Machine-learning estimates, not calculations

β-Si3N4 in P63/m, In_Si-Mg_Si complex / ML-HSE06 / binding energy (positive if they attract) (In_Si(-1) + Mg_Si(-1) → In_Si–Mg_Si(-2)) -0.35 eV